Predictions of a model fitted to DFT for possibly hypothetical materials.

ML-r2SCAN run on a-Al0.52Ga0.36Sr0.12O1.31N0.08 (remark: a learned potential made the glass) finished: formation energy E_f = -2.71 eV per atom
ML-r²SCAN+D3 run on a-Ge18As17Te11Se54 (at.%) (remark: a learned potential made the glass) finished: formation energy E_f = -0.08 eV per atom